Machine-learning estimates, not calculations

MgO [Fm-3m], Li-on-Mg substitution and As substituting for O on neighbouring sites | ML-HSE06 (remark: shallow levels aren't counted) | 0/-1 level, VBM-referenced 2.83 eV
4H-SiC [P63mc], Ga on C's site next to vanadium (V, which isn't a vacancy) on Si's site | estimated hybrid DFT (HSE06) (remark: shallow levels aren't counted) | (2+/+) CTL above the VBM 0.23 eV
monoclinic ZrO2, Cd in place of one Zr atom paired with a vacant Zr site | ML-estimated HSE06 (remark: shallow levels aren't counted) | transition level above valence band (-1/-2) 1.48 eV
diamond-cubic Ge [Fd-3m], As on Ge's site next to Te on Ge's site | ML-estimated HSE06 (remark: shallow levels aren't counted) | E(+3/+2) − E_VBM 0.14 eV
wurtzite GaN [P63mc], V_N-Li_i complex | surrogate HSE06 (remark: shallow levels aren't counted) | +1/0 charge-state transition energy above the VBM 2.41 eV
HfZrO4 [Pc], Al on Zr's site next to P on Zr's site, an ordered alloy | ML-predicted HSE06 (remark: shallow levels aren't counted) | (-2/-4) level measured from the valence band maximum 5.07 eV
baddeleyite-type HfO2, S on the O sublattice paired with one Be atom in an interstitial position at nearest-neighbour distance | ML-estimated HSE06 (remark: shallow levels aren't counted) | transition level above valence band (+2/0) 4.26 eV
C [Fd-3m], Te on the C sublattice and As at a site normally held by C on neighbouring sites | ML-estimated HSE06 (remark: shallow levels aren't counted) | 0/-1 thermodynamic level (from VBM) 4.6 eV